# Estimates from a network trained on simulations for materials that may not exist

ML-r²SCAN gives triclinic C$_{14}$H$_{16}$ (P-1) an energy of formation of -0.04 eV/atom.
ML-r²SCAN+rVV10 predicts that amorphous Si88Sn12 oxynitride with 28% N (remark: a learned potential made the glass) has a density of 3.00 g/cm³.
ML-r²SCAN, quasi-harmonic to first order predicts that rhombohedral Cu$_{2}$Sr$_{3}$O$_{4}$ (R-3m) has a mean linear thermal expansion at 300 K by r2SCAN of 8.9 10⁻⁶/K.
ML-r²SCAN+rVV10 predicts that silicon zinc oxynitride glass (Si$_{0.88}$Zn$_{0.12}$O$_{1.231}$N$_{0.433}$) (remark: a learned potential made the glass) has a Young's modulus of 102 GPa.